All results below come from a machine-learned surrogate that estimates what the named method would give; none is a calculation or measurement. Some random noise has been added.

[surrogate r²SCAN] The segregation energy (best interface site versus semiconductor bulk, negative values favour pile-up) for the Fe_i defect at the interface of Si3Ge(001) with an overlayer of a-Sc2O3 (remark: an idealized interface; a learned potential made the glass) is about -0.37 eV.
Based on surrogate r²SCAN, the dopant segregation energy for a single Sn atom replacing Si at the interface that SiGe(110) forms with VGe2 (remark: an idealized interface) is estimated at -0.1 eV.
The entry for the S_Si substitutional defect at the interface of NiSi2 on Si(110) (remark: an idealized interface) records the surrogate r²SCAN dopant segregation energy as -1.13 eV.
The surrogate r²SCAN data give the dopant segregation energy for an extra Au atom between lattice sites at the plane of contact between Ba and SiGe(110) (remark: an idealized interface) as -3.84 eV.
We report the surrogate r²SCAN energy of segregation (dopant at the optimal interface site minus dopant in the semiconductor) for an extra Cl atom between lattice sites at an interface site in the Bi/SiGe(100) stack (remark: an idealized interface) as about -3.00 eV.
Surrogate r²SCAN puts the segregation energy (minimum dopant energy over interface sites minus its energy within the semiconductor) for an extra Al atom between lattice sites at an interface site in the Cr/Si(111) stack (remark: an idealized interface) at -1.99 eV.
Next is Au at an interstitial site at the interface between Au and Si(110) (remark: an idealized interface), where surrogate r²SCAN puts the segregation energy (negative when the best interface site is more stable than a site inside the semiconductor) at about -2.53 eV.
In this work, the dopant segregation energy for a single Hf interstitial at the interface that Si(111) forms with ZrMo2 (remark: an idealized interface) at the surrogate r²SCAN level is about -2.54 eV.
[surrogate r²SCAN] The segregation energy (negative when the best interface site is more stable than a site inside the semiconductor) for the Ag_i defect at the interface that Si(100) forms with a-TaYO4 (remark: an idealized interface; a learned potential made the glass) is -1.11 eV.
As for an extra Co atom between lattice sites at the interface that Si(100) forms with Mo3Ge (remark: an idealized interface), the best-site segregation energy with surrogate r²SCAN comes out at -1.9 eV.
With the surrogate r²SCAN functional, the segregation energy (best interface site versus semiconductor bulk, negative values favour pile-up) for Se on a host lattice site at the interface between Y3Si5 and Ge(100) (remark: an idealized interface) works out to -3.8 eV.
For a system consisting of an extra Au atom between lattice sites at an interface site in the a-Zr0.7La0.3O1.85/Si(100) stack (remark: an idealized interface; a learned potential made the glass), the surrogate r²SCAN bulk-to-interface segregation energy is -0.8 eV.
The short answer is that the surrogate r²SCAN segregation energy for B on the Ge sublattice at the interface between VRh3 and Ge(100) (remark: an idealized interface) is about -0.7 eV.
[surrogate r²SCAN] The segregation energy (minimum dopant energy over interface sites minus its energy within the semiconductor) for the Sc interstitial at the CuAl2/Si(100) interface (remark: an idealized interface) is -2.1 eV.
